{"formula": "a-Ga0.6Sr0.4O1.3 on an InP substrate", "xc": "ML-r²SCAN with hybrid band edges", "remark": "a learned potential made the glass; this method failed a lab check", "conduction band offset (CBO, Ga0.6Sr0.4O1.3 relative to InP) [eV]": 1.44}
{"formula": "Fd-3m NdMg2 (110)/Fm-3m HgF2 (100) interface", "xc": "ML-r²SCAN+rVV10 with HSE06 band edges", "remark": "this method failed a lab check; 4f levels left out", "φ_Bn [eV]": -0.25}
{"formula": "Fe5Ru(10-14) surface", "sg": "P-3m1, No. 164", "xc": "ML-r2SCAN", "E_surf [J m-2]": 2.67}
{"formula": "MgZn3F8", "sg": "Pm-3m, No. 221", "xc": "ML-r²SCAN+U", "conduction-band effective mass [m_0]": 0.46}